# Approximate values from a learned model for materials that may not exist

With ML-DFT-r2SCAN, we obtain for SrSbCrTiO6 (space group R3) a cohesive energy of 5.55 eV/atom. With ML-DFT-r2SCAN, we obtain for BaAgSi (space group P213) a cohesive energy of 3.53 eV/atom. With ML-DFT-r2SCAN, we obtain for NaZr4C2O4 (space group P2/m) a cohesive energy of 6.95 eV/atom. With ML-DFT-r2SCAN, we obtain for Mo2PdPt (space group Cmmm) a cohesive energy of 5.47 eV/atom. Calculations on MgSc3GeN5 (space group Cm) with ML-DFT-r2SCAN yield a cohesive energy of 5.69 eV/atom. With ML-DFT-r2SCAN, we obtain for CaPtBe2 (space group Fm-3m) a cohesive energy of 4.17 eV/atom. With ML-DFT-r2SCAN, we obtain for TaWFeAg (space group F-43m) a cohesive energy of 5.52 eV/atom. With ML-DFT-r2SCAN, we obtain for Zr2Ru3Ge2 (space group R3m) a cohesive energy of 6.04 eV/atom. Calculations on YGa2CuSnGeTe3 (space group Cmcm) with ML-r²SCAN+rVV10 yield a cohesive energy of 3.80 eV/atom. With ML-DFT-r2SCAN, we obtain for Mg2Ti3Sn3SbAu (space group Amm2) a cohesive energy of 3.69 eV/atom. With ML-r²SCAN+rVV10, we obtain for NiSnSe3 (space group C2/m) a cohesive energy of 3.62 eV/atom. Calculations on Sr2B19Ir3Rh16 (space group P-4m2) with ML-DFT-r2SCAN yield a cohesive energy of 6.19 eV/atom.